Surrogate-model predictions

Q: What does ML-estimated r2SCAN give for phosphorus interstitial migration in 4H-silicon carbide (+5 charge state)?
A: The migration barrier is 2.99 eV.